Estimates for ideal, clean interfaces

Formula  Theory  Remark  Result
interface between RuAl (110) and RuB2 (110)  estimated r2SCAN+rVV10  this method has passed no lab check, and failed one on pairs that react  interfacial cleavage energy 4.26 J/m^2
orthorhombic TaB (001) on a trigonal AgScSe2 (10-12) substrate  estimated r2SCAN+rVV10  this method failed a lab check: work of separation  work of separation (WoS) 2.07 J/m^2
Fm-3m Cu(110) on Pm-3m TiTc(100)  estimated r2SCAN+rVV10  -  work of separation (WoS) 3.81 J/m^2
cubic TmAu (110) on a cubic ScRh3 (110) substrate  estimated r2SCAN+rVV10  -  work of separation (WoS) 3.76 J/m^2
tetragonal NbIr (101) on a trigonal SrMg2Bi2 (10-11) substrate  estimated r2SCAN+rVV10  this method failed a lab check: work of separation  work of separation (WoS) 1.68 J/m^2
orthorhombic RuGa2 (010) on a monoclinic Zn2V2O7 (110) substrate  estimated r2SCAN+rVV10  -  work of separation (WoS) 1.04 J/m^2
Pm-3n Mo3Ga(110) on Pm-3m ThTe(110)  estimated r2SCAN+rVV10  -  work of separation (WoS) 3.17 J/m^2
cubic LaPd3 (100) on a cubic Ca3SnO (100) substrate  estimated r2SCAN+rVV10  this method failed a lab check: work of separation  work of separation (WoS) 1.55 J/m^2